Machine-learning estimates, not calculations

crystal, functional, remark, interfacial work of separation [J m⁻²]
film of Ti (0001) on V-ended V₂AlC (0001), ML-estimated r2SCAN+rVV10, "this method has passed no lab check, and failed one on pairs that react", 5
film of Ni (001) on TaN-ended Ta₂N (112̄1), ML-estimated r2SCAN+rVV10, "this method has passed no lab check, and failed one on pairs that react", 4.82
Pm-3m RbGeI3(100) on F-43m TiPtGe(100), ML-estimated r2SCAN+rVV10, -, 1.18
film of orthorhombic La₂TiO₅ (001) on zinc-blende BeTe (110), ML-estimated r2SCAN+rVV10, -, 1.76